formula & symmetry & functional & VB1–VB2 splitting [eV] \\
\hline
Ba3BeP2N6 & P-3m1 & ML-r2SCAN meta-GGA & 0.277 \\